Surrogate-model predictions

The C_O-W_Hf pair in polar orthorhombic HfO2 was studied in ML-estimated HSE06, where its fixed-charge binding energy for C_O(+2) + W_Hf(+2) → C_O–W_Hf(+4) equals 0.97 eV.